Estimates, from a fitted model

Columns: ML-estimated electronic dielectric constant; ML-estimated highest phonon frequency [cm⁻¹]
PReO₄ is 3.67 1098
Pnma V2TeO8 is 4.46 1013
LiNbSiO₅ is 3.68 1080
Pb3Ga4O9 is 4.11 797
Ge₁.₅₉Bi₁.₉₄Te₄.₂₅Se₀.₇₅ is 27.6 197
Al₀.₄₁In₀.₀₅Ga₀.₅₄C₀.₀₃N₀.₉₇ is 4.72 808
TbSc₀.₇₅Au₀.₂₅O₃ (Pnma, #62) is 4.48 702
Pb₃MnNb₂O₉ (Pm3̄m, #221) is 6.1 761
Sb₃Te₄Br is 29.4 161
Al₀.₅₇In₀.₄₃N is 4.91 763
MoH2.48I0.62 is 6.3 2032
Ba3In6Bi2Se15 is 7.6 230
La₆MnNiS₄O₈ is 5.3 588
NiSrFe₄O₈ (P3̄1m, #162) is 4.83 741
As₀.₉₇Sb₀.₀₃S is 7.3 385
LaTaSe₄ is 10.5 247
ZrH₂N₂ is 4.88 3476
Si₃(SbO₃)₄ (I4̄3d, #220) is 3.61 990
Y₄P₆O₂₁ (I2₁3, #199) is 2.61 1169
SbF₅ (P6₃/mmc, #194) is 2.03 752
NdSbO₄ (C2/c, #15) is 3.94 743
CaCu₁.₉₂S₀.₀₈V₂O₈ is 3.98 982
PbZr0.07Ti0.93O3 is 5.8 765
K2ZnGeSe4 is 4.97 296
TbNaSe2 is 5.4 187
BaFe₃P₃Se₁₃ is 7.5 457
AgFe(MoO4)2 is 4.90 935
Pb₁.₈₃Mg₀.₃Nb₁.₇O₆.₃₉ (Fd3̄m, #227) is 5.6 885
In₀.₂₂Al₀.₇₈N is 4.55 783
ScIn0.02Fe0.98O3 is 5.2 666
Nb₃SnI₄Cl₁₅ is 4.46 411
Zn₂Si is 15.8 263